Machine-learning estimates, not calculations

4H-SiC, Bi substituting for C as a nearest neighbour of the Zn_Si substitutional defect | ML-HSE06 | binding energy with the Fermi level at mid-gap 1.69 eV